ML estimates for possibly hypothetical materials (not simulated directly).

Compound, Space group, System, Theory, Result
monoclinic RbAg2PSeS3, "Cm, no. 8", temperature: 300, ML-r2SCAN+rVV10, "directionally averaged lattice thermal conductivity κl at 300 K for a monoisotopic composition (Peierls–Boltzmann equation, r2SCAN) 0.50 W m⁻¹ K⁻¹"
hexagonal Cs6Tl2ZnInSn7, "P-62c, no. 190", at T = 300 K, ML-r²SCAN, phonon thermal conductivity of the isotopically pure crystal 0.265 W m⁻¹ K⁻¹
cubic Na3SF, "Pm-3m, no. 221", at T = 300 K, ML-r²SCAN, phonon thermal conductivity of the isotopically pure crystal 2.38 W m⁻¹ K⁻¹
SrCrO4, I41/a, at 300 K, ML-r²SCAN, phonon thermal conductivity of the isotopically pure crystal 2.74 W m⁻¹ K⁻¹
Y16Hf15ZrO56, R-3m, at 300 K, ML-r²SCAN, phonon thermal conductivity of the isotopically pure crystal 3.00 W m⁻¹ K⁻¹
ZnInAlS4, R3, at 300 K, ML-r²SCAN, phonon thermal conductivity of the isotopically pure crystal 7.3 W m⁻¹ K⁻¹
monoclinic AuAs2, "P2_1/c, no. 14", at T = 300 K, ML-r²SCAN, phonon thermal conductivity of the isotopically pure crystal 3.6 W m⁻¹ K⁻¹
orthorhombic RbSrPSe4, "Pnma, no. 62", at T = 300 K, ML-r2SCAN+rVV10, phonon thermal conductivity of the isotopically pure crystal 0.45 W m⁻¹ K⁻¹
orthorhombic CaSr2Se2S, "Cmc2_1, no. 36", -, ML-r²SCAN, "directionally averaged lattice thermal conductivity κl at 300 K for a monoisotopic composition (Peierls–Boltzmann equation, r2SCAN) 3.6 W m⁻¹ K⁻¹"
SrVF7, R3m, at 300 K, ML-r²SCAN, phonon thermal conductivity of the isotopically pure crystal 0.90 W m⁻¹ K⁻¹
hexagonal LiBC, "P6_3/mmc, no. 194", -, ML-r²SCAN, "directionally averaged lattice thermal conductivity κl at 300 K for a monoisotopic composition (Peierls–Boltzmann equation, r2SCAN) 114 W m⁻¹ K⁻¹"
CaB2H38C12N10, C2, -, ML-r²SCAN, "directionally averaged lattice thermal conductivity κl at 300 K for a monoisotopic composition (Peierls–Boltzmann equation, r2SCAN) 1.30 W m⁻¹ K⁻¹"
trigonal KCsThF6, "P-3, no. 147", at T = 300 K, ML-r²SCAN, phonon thermal conductivity of the isotopically pure crystal 1.06 W m⁻¹ K⁻¹
YTa3S6, P63/mcm, at 300 K, ML-r²SCAN, phonon thermal conductivity of the isotopically pure crystal 16.2 W m⁻¹ K⁻¹
triclinic LuBi3N4, "P-1, no. 2", at T = 300 K, ML-r²SCAN, phonon thermal conductivity of the isotopically pure crystal 2.87 W m⁻¹ K⁻¹
monoclinic Cu2Sn3O8, "C2/m, no. 12", at T = 300 K, ML-r²SCAN, phonon thermal conductivity of the isotopically pure crystal 11.4 W m⁻¹ K⁻¹
hexagonal Mg3InGaTe4, "P-6, no. 174", at T = 300 K, ML-r²SCAN, phonon thermal conductivity of the isotopically pure crystal 1.23 W m⁻¹ K⁻¹
Mg2CdTe3, Cmc21, temperature: 300, ML-r2SCAN+rVV10, "directionally averaged lattice thermal conductivity κl at 300 K for a monoisotopic composition (Peierls–Boltzmann equation, r2SCAN) 4.6 W m⁻¹ K⁻¹"
triclinic LaAl4GaMoO12, "P-1, no. 2", temperature: 300, ML-r²SCAN, "directionally averaged lattice thermal conductivity κl at 300 K for a monoisotopic composition (Peierls–Boltzmann equation, r2SCAN) 4.9 W m⁻¹ K⁻¹"
triclinic La6CrGe2S14, "P1, no. 1", at T = 300 K, ML-r²SCAN, phonon thermal conductivity of the isotopically pure crystal 1.46 W m⁻¹ K⁻¹
rhombohedral Mg3MnO4, "R-3m, no. 166", at T = 300 K, ML-r2SCAN+U, phonon thermal conductivity of the isotopically pure crystal 16.0 W m⁻¹ K⁻¹
orthorhombic RaY2O4, "Pnma, no. 62", at T = 300 K, ML-r²SCAN, phonon thermal conductivity of the isotopically pure crystal 5.1 W m⁻¹ K⁻¹
orthorhombic KTbCr2O8, "P2_12_12_1, no. 19", at T = 300 K, ML-r2SCAN+U, phonon thermal conductivity of the isotopically pure crystal 1.02 W m⁻¹ K⁻¹
orthorhombic Na3AgPt2Se4, "Cmc2_1, no. 36", at T = 300 K, ML-r²SCAN, phonon thermal conductivity of the isotopically pure crystal 0.84 W m⁻¹ K⁻¹
rhombohedral Eu2Re6S11, "R-3c, no. 167", -, ML-r2SCAN+rVV10, "directionally averaged lattice thermal conductivity κl at 300 K for a monoisotopic composition (Peierls–Boltzmann equation, r2SCAN) 1.84 W m⁻¹ K⁻¹"
KBa(CO3)F, P-6c2, at 300 K, ML-r²SCAN, phonon thermal conductivity of the isotopically pure crystal 1.07 W m⁻¹ K⁻¹
monoclinic Sr3Cd2Hg4Se3S6, "Cc, no. 9", -, ML-r²SCAN, "directionally averaged lattice thermal conductivity κl at 300 K for a monoisotopic composition (Peierls–Boltzmann equation, r2SCAN) 0.42 W m⁻¹ K⁻¹"
monoclinic AlGeO3Br, "C2/m, no. 12", -, ML-r²SCAN, "directionally averaged lattice thermal conductivity κl at 300 K for a monoisotopic composition (Peierls–Boltzmann equation, r2SCAN) 11.9 W m⁻¹ K⁻¹"
trigonal B2Hf3Si2O13, "P312, no. 149", temperature: 300, ML-r²SCAN, "directionally averaged lattice thermal conductivity κl at 300 K for a monoisotopic composition (Peierls–Boltzmann equation, r2SCAN) 10.2 W m⁻¹ K⁻¹"
rhombohedral MgZr(BO3)2, "R-3, no. 148", temperature: 300, ML-r²SCAN, "directionally averaged lattice thermal conductivity κl at 300 K for a monoisotopic composition (Peierls–Boltzmann equation, r2SCAN) 9.7 W m⁻¹ K⁻¹"
rhombohedral TlAcTe2, "R-3m, no. 166", at T = 300 K, ML-r2SCAN+rVV10, phonon thermal conductivity of the isotopically pure crystal 1.05 W m⁻¹ K⁻¹
orthorhombic CuNb2O6, "P222, no. 16", at T = 300 K, ML-r2SCAN+U, phonon thermal conductivity of the isotopically pure crystal 4.4 W m⁻¹ K⁻¹